Rb2BeGeSe4 in No. 82, Rb vacancy by ML-r2SCAN with HSE06 band edges (remark: further charges may be stable) -> transition level above valence band (0/-1) 0.51 eV
orthorhombic SrSn (010)/tetragonal Nb3Si2 (100) interface by ML-r2SCAN+rVV10 (remark: this method failed a lab check) -> work of separation 1.65 J/m²
bilayer KC2H3O3 by ML-r2SCAN+rVV10 (remark: this method failed a lab check) -> work of separation 0.223 J/m²
CaMg5Zn2 in Immm, (100) surface by ML-r2SCAN -> surface energy 0.82 J/m²
Ca3Zn in No. 59 by ML-r2SCAN -> plasma frequency 2.98 eV
Cr2Fe3W(PO4)6 in No. 146, neutral O vacancy, μ_O at the O-rich limit by ML-r2SCAN+U -> formation energy 4.23 eV
glassy SiBAlLaOxNy (Si:B:Al:La = 82:8:6:4, O:N = 76:24) by ML-r2SCAN+rVV10 (remark: a learned potential made the glass) -> formation energy -2.45 eV/atom
CaNd2Ga2O7 in Cc by ML-r2SCAN -> electronic permittivity 4.15